Machine-learning estimates, not calculations

monoclinic ZrO2, nearest-neighbour pair of Mg on the Zr sublattice and the Ca-on-Zr substitution by ML-predicted HSE06 -> complex binding energy, Ca_Zr(0) + Mg_Zr(0) → Ca_Zr–Mg_Zr(0) 0.97 eV
rutile SnO2 (space group P42/mnm), Cl at an O site beside C on the O site by ML-predicted HSE06 -> energy released by the reaction C_O(-1) + Cl_O(+1) → C_O–Cl_O(0) 0.71 eV
zinc-blende ZnTe, Si_Zn-N_i complex by estimated HSE06 -> binding energy associated with Si_Zn(0) + N_i(-1) → Si_Zn–N_i(-1) 0.73 eV
h-BN, single Ca atom replacing B with the Mn_B substitutional defect as its nearest neighbour by surrogate HSE06 -> complex binding energy, Ca_B(+1) + Mn_B(+1) → Ca_B–Mn_B(+2) 1.07 eV
rutile GeO2, Sb_Ge substitutional defect as a nearest neighbour of an extra Cl atom between lattice sites by ML-predicted HSE06 -> pair binding energy for a Fermi level at the conduction band's bottom 0.65 eV
zinc-blende GaAs (space group F-43m), nearest-neighbor pair of a rhenium atom occupying a gallium site and boron replacing a gallium atom by surrogate HSE06 -> pair binding energy for a Fermi level at the valence band's top -0.03 eV
tetragonal SrTiO3 (space group I4/mcm), K replacing a Ti atom beside a Hf atom occupying a Ti site by estimated HSE06 -> binding energy (positive if they attract) (Fermi level at mid-gap) -0.12 eV
cubic ZnSe, interstitial Cu atom with substitutional P on the Se site as its nearest neighbour by ML-estimated HSE06 -> binding energy (positive if they attract) (P_Se(-1) + Cu_i(+1) → P_Se–Cu_i(0)) 0.84 eV
diamond cubic Si (space group Fd-3m), interstitial iron beside tellurium in place of one silicon atom by surrogate HSE06 -> binding energy of the 0 complex 0.43 eV
α-Al2O3, interstitial F next to interstitial N by surrogate HSE06 -> binding energy associated with F_i(-1) + N_i(+1) → F_i–N_i(0) 1.47 eV
HfZrO4 (space group Pc), As on Zr's site next to Ga on Hf's site, an ordered alloy by ML-predicted HSE06 -> equilibrium binding energy at the host's own trapped hole's level 0.38 eV
wurtzite ZnO, F_i defect immediately neighbouring a single Ag atom replacing Zn by ML-HSE06 -> charge-conserving binding energy for Ag_Zn(0) + F_i(-1) → Ag_Zn–F_i(-1) 0.55 eV